Estimated by a model fitted to DFT

- Fm-3m Pd(111) on Pm-3m LaZn(111): ML-predicted r²SCAN+rVV10 interface separation energy 3.79 J m⁻²
- I4/mcm W2B(101) on Pm-3m MgAg(110): ML-predicted r²SCAN+rVV10 interface separation energy 2.99 J m⁻²
- ScSe(100)/NbAs(001) interface: ML-predicted r²SCAN+rVV10 interface separation energy 2.28 J m⁻²
- P4/mmm MnPd(110) on P21/m HfSe3(001): ML-predicted r²SCAN+rVV10 (remark: this method failed a lab check: work of separation) interface separation energy 1.35 J m⁻²
- MgAg(111)/GaAs(111)A interface: ML-predicted r²SCAN+rVV10 (remark: this method failed a lab check: work of separation) interface separation energy 1.64 J m⁻²
- Be(10-11)/Ti₃AlC₂(0001) interface: ML-predicted r²SCAN+rVV10 interface separation energy 4.24 J m⁻²
- Hf₅Si₃(10-10)/NdCd(110) interface: ML-predicted r²SCAN+rVV10 interface separation energy 2.83 J m⁻²
- V(110)/NbSb₂(20-1) interface: ML-predicted r²SCAN+rVV10 interface separation energy 3.18 J m⁻²
- P-3m1 Mg3Sb2(10-11) on I4122 CdAs2(100): ML-predicted r²SCAN+rVV10 interface separation energy 0.91 J m⁻²
- Ni₃Se₂(01-12)/CoPt(101) interface: ML-predicted r²SCAN+rVV10 interface separation energy 1.82 J m⁻²
- NbRh₃(100)/Nb₃Te(100) interface: ML-predicted r²SCAN+rVV10 interface separation energy 4.58 J m⁻²
- ZrSi₂(010)/WN(10-12) interface: ML-predicted r²SCAN+rVV10 interface separation energy 4.59 J m⁻²
- RuP₂(010)/InF₃(01-12) interface: ML-predicted r²SCAN+rVV10 interface separation energy 1.16 J m⁻²
- Nb₃Au(100)/TaAs(103) interface: ML-predicted r²SCAN+rVV10 interface separation energy 2.95 J m⁻²
- TiRu(111)/YCo₅(0001) interface: ML-predicted r²SCAN+rVV10 interface separation energy 4.27 J m⁻²
- P4/mmm BaNb4O6(001) on P63/mmc Be(0001): ML-predicted r²SCAN+rVV10 interface separation energy 1.28 J m⁻²